Q: What does ML-r2SCAN give for IrSc5 (P-1, no. 2)?
A: The ratio of absorption cross-section to particle volume for a small sphere suspended in water at wavelengths of 400 to 700 nm is 19.4 μm²/μm³.